# Surrogate-model predictions for materials that may not exist (not calculations)

Li4TiPtO6 in C2/m by ML-DFT-r2SCAN => vibrational free energy (1000 K) -187 meV/atom
Lu5Sc5Br12Cl18 in C2/c, (0 1 0) surface plane by ML-r2SCAN+rVV10 => filled surface states above valence top 0.425 eV
I-42d CuBS2(101) on Fm-3m MgO(100), fit 2 by ML-r2SCAN+rVV10 => shortest distance across 1.98 Å
Rh2O3(II)-type In2O3, (0 1 0) surface plane by ML-DFT-r2SCAN => filled surface states above valence top 0.74 eV
Sr2Zn3SbRh5 in C2 by ML-DFT-r2SCAN => interband ε2 (1.25 eV) 29.7
Ag6Ge3S2N in P-1 by ML-r2SCAN+rVV10 => Debye temperature of the mean phonon frequency 311 K
Fr4PbCl6 in R-3c by ML-r2SCAN shifted to the HSE06 gap with spin–orbit coupling => refractive index at long wavelengths 1.75
Ba8Mg2Zr8InCu2 in Pmma by ML-DFT-r2SCAN => least unscreened plasma energy over polarisations 0.86 eV